Task: estimate the ML-DFT-r2SCAN result for Y3Pd4Sn4 [Immm].
Answer: ρ × λ (worst axis) 30.0 ×10⁻¹⁶ Ω m²

Task: estimate the ML-r2SCAN+rVV10 result for VZrS4 [C2/m, #12].
Answer: ρ × λ (worst axis) 218 ×10⁻¹⁶ Ω m²

Q: What does ML-DFT-r2SCAN give for Rh6TiZr5 [Immm, #71]?
A: The ρ × λ (worst axis) is 26.1 ×10⁻¹⁶ Ω m².

Q: What does ML-DFT-r2SCAN give for Sn12LaBa3 [Pmm2, #25]?
A: The ρ × λ (worst axis) is 60 ×10⁻¹⁶ Ω m².

Q: What does ML-DFT-r2SCAN give for Au6Zn2Sc [C2/m, #12]?
A: The ρ × λ (worst axis) is 17.8 ×10⁻¹⁶ Ω m².

Task: estimate the ML-DFT-r2SCAN result for Au3Ag8 [C2/m, #12].
Answer: ρ × λ (worst axis) 11.8 ×10⁻¹⁶ Ω m²

Task: estimate the ML-DFT-r2SCAN result for Co2Au2Ti [I4/mmm, #139].
Answer: ρ × λ (worst axis) 39.2 ×10⁻¹⁶ Ω m²

Q: What does ML-DFT-r2SCAN give for MgNb3S6 [P6322]?
A: The ρ × λ (worst axis) is 110 ×10⁻¹⁶ Ω m².

Task: estimate the ML-DFT-r2SCAN result for AuAg6Sn6 [Immm].
Answer: ρ × λ (worst axis) 17.2 ×10⁻¹⁶ Ω m²

Task: estimate the ML-DFT-r2SCAN result for ZrCeAs2 [R-3m, #166].
Answer: ρ × λ (worst axis) 20.0 ×10⁻¹⁶ Ω m²

Q: What does ML-DFT-r2SCAN give for PtRuHf2 [P4/mmm, #123]?
A: The ρ × λ (worst axis) is 10.6 ×10⁻¹⁶ Ω m².

Q: What does ML-DFT-r2SCAN give for Sn4RhAg [P2/m, #10]?
A: The ρ × λ (worst axis) is 23.4 ×10⁻¹⁶ Ω m².

Q: What does ML-DFT-r2SCAN give for Th2ZnN2 [I4/mmm, #139]?
A: The ρ × λ (worst axis) is 37.9 ×10⁻¹⁶ Ω m².

Q: What does ML-DFT-r2SCAN give for Cd4Ag [Immm]?
A: The ρ × λ (worst axis) is 11.9 ×10⁻¹⁶ Ω m².

Q: What does ML-DFT-r2SCAN give for Au3Sn2InV12C6 [P3m1, #156]?
A: The ρ × λ (worst axis) is 49.5 ×10⁻¹⁶ Ω m².

Q: What does ML-DFT-r2SCAN give for Rh28Cu4Nb3Mg21Hf8 [P4/mmm, #123]?
A: The ρ × λ (worst axis) is 43.3 ×10⁻¹⁶ Ω m².

Q: What does ML-DFT-r2SCAN give for Pd4Co5 [I4/mmm, #139]?
A: The ρ × λ (worst axis) is 10.9 ×10⁻¹⁶ Ω m².

Q: What does ML-DFT-r2SCAN give for Au4Sn4In2Zn2Y7 [P2_1/m, #11]?
A: The ρ × λ (worst axis) is 83 ×10⁻¹⁶ Ω m².

Task: estimate the ML-DFT-r2SCAN result for CuYP2 [Fmm2, #42].
Answer: ρ × λ (worst axis) 211 ×10⁻¹⁶ Ω m²

Task: estimate the ML-r2SCAN+rVV10 result for SnBi3Pd4Ba2 [P-4m2, #115].
Answer: ρ × λ (worst axis) 52 ×10⁻¹⁶ Ω m²

Task: estimate the ML-DFT-r2SCAN result for Zn6AuTi5 [Immm, #71].
Answer: ρ × λ (worst axis) 39.6 ×10⁻¹⁶ Ω m²

Q: What does ML-DFT-r2SCAN give for Al3MnSi4 [R3, #146]?
A: The ρ × λ (worst axis) is 58 ×10⁻¹⁶ Ω m².

Task: estimate the ML-DFT-r2SCAN result for CuCa2Ge2As [P3m1, #156].
Answer: ρ × λ (worst axis) 226 ×10⁻¹⁶ Ω m²

Q: What does ML-DFT-r2SCAN give for NiCr3V2 [Cmcm, #63]?
A: The ρ × λ (worst axis) is 23.1 ×10⁻¹⁶ Ω m².

Q: What does ML-DFT-r2SCAN give for AlFe8Y3 [R3m, #160]?
A: The ρ × λ (worst axis) is 31.3 ×10⁻¹⁶ Ω m².

Task: estimate the ML-r2SCAN+rVV10 result for AlY6Te3S2 [C2/m, #12].
Answer: ρ × λ (worst axis) 41.3 ×10⁻¹⁶ Ω m²

Q: What does ML-DFT-r2SCAN give for Pd3Zn5MnTi2Ta [Pmma, #51]?
A: The ρ × λ (worst axis) is 48.2 ×10⁻¹⁶ Ω m².

Task: estimate the ML-DFT-r2SCAN result for Ni9VTi2 [Pm, #6].
Answer: ρ × λ (worst axis) 41.7 ×10⁻¹⁶ Ω m²

Q: What does ML-r2SCAN+rVV10 give for TeSeCl [P42/mcm]?
A: The ρ × λ (worst axis) is 263 ×10⁻¹⁶ Ω m².

Task: estimate the ML-DFT-r2SCAN result for AlSn2Au6 [C2/m, #12].
Answer: ρ × λ (worst axis) 17.5 ×10⁻¹⁶ Ω m²

Task: estimate the ML-DFT-r2SCAN result for RhBa5 [C2/m, #12].
Answer: ρ × λ (worst axis) 63 ×10⁻¹⁶ Ω m²

Task: estimate the ML-DFT-r2SCAN result for Lu4Si2C [C2/m, #12].
Answer: ρ × λ (worst axis) 53 ×10⁻¹⁶ Ω m²